Approximate values from a learned model for possibly hypothetical materials.

At the ML-hybrid DFT (HSE06) level, ordered LaSb0.5As0.5 [Cm] shows a predicted bandgap energy of 0.0 eV.